Ca3Mn2PbO9 (P2/c) was studied in ML-r²SCAN+U, where its dE_g/dP equals 22 meV/GPa.
Ba5Os3N15F (No. 185) was studied in ML-r2SCAN, where its vibrational Helmholtz free energy at 50 K equals 73 meV/atom.
Within ML-r2SCAN, MoTl4 (I4/m) is found to have a cell volume per atom of 26 Å^3/atom.
Within ML-r²SCAN+rVV10, a film of SrO (100) on CdTe (100), coincidence cell 2 is found to have an interface dipole of -1.9 eV.
Within ML-r²SCAN+U and HSE06, Ba2ZnSi2O8 (No. 100) is found to have an effective e33 along the optimum direction of 0.6 C m⁻².
Au (111) in contact with CaF2 (110) was studied in ML-r²SCAN+rVV10 (remark: this method failed a lab check), where its contact angle (CA) equals 128 °.
Ba3Sr16Mg2Zn8Ge2 (No. 156) was studied in ML-r2SCAN, where its DOS at EF equals 0.58 per eV per atom.
Within ML-r²SCAN+rVV10 and r²SCAN, La3Al8BiO16 (No. 126) is found to have an intensity of the strongest IR band of 3837 km/mol.